Surrogate-model predictions

According to ML-HSE06, a vacancy on the Hf sublattice next to La at a site normally held by Hf in monoclinic HfO2 [P21/c] (remark: shallow levels aren't counted) has a transition level above valence band (0/-1) of 1.12 eV. At the ML-estimated HSE06 level, Ag replacing an Al atom paired with a Hf atom occupying an Al site in alpha-Al2O3 (remark: shallow levels aren't counted) shows a transition level above valence band (-1/-2) of 7.63 eV. According to ML-predicted HSE06, the first-neighbour pair formed by In at a site normally held by Zr and Na substituting for Hf in HfZrO4 [Pc] (an ordered alloy) (remark: shallow levels aren't counted) has a +1/0 level, VBM-referenced of 0.61 eV. According to ML-predicted HSE06, Be on Ca's site next to Cl on F's site in alpha-CaF2 (remark: shallow levels aren't counted) has a +2/+1 level relative to the VBM of 1.44 eV. According to ML-predicted hybrid DFT (HSE06), a pair made of Si-site Ti and C-site vanadium in 4H-carborundum (remark: shallow levels aren't counted) has a transition level above valence band (+1/0) of 1.84 eV. According to ML-predicted HSE06, a Ni interstitial beside a Cu interstitial in wurtzite GaN (remark: shallow levels aren't counted) has a position of the +1/-1 level above the VBM of 3.05 eV. According to surrogate HSE06, the Al_Zr-Mn_i pair in baddeleyite (ZrO2) (remark: shallow levels aren't counted) has a +3/+2 charge-state transition energy above the VBM of 1.59 eV. At the ML-estimated HSE06 level, a complex of substitutional Fe on the La sublattice and Mn at an Al site in rhombohedral LaAlO3 (remark: shallow levels aren't counted) shows a thermodynamic 0/-1 level above the valence band of 2.57 eV. According to surrogate HSE06, a complex of rhenium at a lanthanum site and a chromium atom at an interstitial site in hexagonal La2O3 [P-3m1] (remark: shallow levels aren't counted) has a ε(+4/+3) − E_V of 2.53 eV. At the ML-predicted HSE06 level, Be in place of one Ga atom paired with interstitial Mn in zinc-blende GaAs (remark: shallow levels aren't counted) shows a 0/-1 level relative to the VBM of 1.22 eV. At the estimated HSE06 level, a complex of substitutional Sb on the Ti sublattice and substitutional Sr on the Ti sublattice in rutile TiO2 [P42/mnm] (remark: shallow levels aren't counted) shows a ε(+1/-1) above the valence band maximum of 0.67 eV. At the ML-HSE06 level, the Ca-on-In substitution and one O atom in an interstitial position on neighbouring sites in bixbyite In2O3 (remark: shallow levels aren't counted) shows a +1/0 level relative to the VBM of 1.24 eV. According to estimated HSE06, the Nb_Al substitutional defect as a nearest neighbour of the La_Al substitutional defect in wurtzite AlN (remark: shallow levels aren't counted) has a transition level above valence band (-1/-2) of 5.52 eV. According to ML-HSE06, a complex of a Cl atom occupying a Si site and a Sn atom occupying a Si site in diamond cubic Si [Fd-3m] (remark: shallow levels aren't counted) has a transition level above valence band (+1/0) of 0.98 eV. According to estimated HSE06, P substituting for O paired with a F atom at an interstitial site in InGaZnO4 [P2/m] (an ordered alloy) (remark: shallow levels aren't counted) has a thermodynamic charge transition level (+2/0) from the valence band of 1.84 eV. At the ML-predicted HSE06 level, a complex of B replacing a Si atom and Be on the Si site in quartz (SiO2) [P3221] (remark: shallow levels aren't counted) shows a thermodynamic charge transition level (+1/0) from the valence band of 0.19 eV. At the estimated HSE06 level, a complex of carbon replacing a gallium atom and a rhenium atom occupying a gallium site in β-Ga2O3 (remark: shallow levels aren't counted) shows a transition level above valence band (+2/+1) of 3.21 eV. At the ML-estimated HSE06 level, Fe on B's site next to Zn on B's site in c-BN (remark: shallow levels aren't counted) shows a ε(+1/0) − E_V of 0.79 eV. According to ML-HSE06, a complex of C replacing a N atom and a Na_i interstitial in β-Si3N4 (remark: shallow levels aren't counted) has a transition level above valence band (0/-2) of 5.39 eV. According to ML-predicted HSE06, the Ba-on-Sn substitution and one N atom in an interstitial position side by side in litharge-type SnO (remark: shallow levels aren't counted) has a thermodynamic +1/-1 level above the valence band of 0.35 eV. According to ML-HSE06, O on C's site next to interstitial N in diamond (remark: shallow levels aren't counted) has a ε(+1/0) − E_V of 1.8 eV. At the ML-predicted HSE06 level, one Zr atom in place of a host Y atom immediately neighbouring Be substituting for Y in bixbyite Y2O3 (remark: shallow levels aren't counted) shows a 0/-1 thermodynamic level (from VBM) of 5.22 eV. According to estimated HSE06, one Cu atom in an interstitial position immediately neighbouring the Sc-on-Hf substitution in HfSiO4 [I41/amd] (remark: shallow levels aren't counted) has a E(+2/+1) − E_VBM of 0.74 eV. At the estimated HSE06 level, S at a site normally held by O as a nearest neighbour of substitutional Lu on the Si site in ZrSiO4 [I41/amd] (remark: shallow levels aren't counted) shows a transition level above valence band (+5/+3) of 0.67 eV.